Estimates, from a fitted model

# ML-estimated Debye temperature [K]; ML-estimated shear modulus [GPa]
VSi is 651, 110
Ba3Na3GaP4 is 260, 21
Zr3SiC2 is 595, 120
Rb1.44Mn2.75Ti5.25O16 is 520, 66
Ni5Pb2O6 is 291, 40
SrY2NiO5 is 420, 75
YbMg is 195, 17
Sr2YPtO6 is 410, 62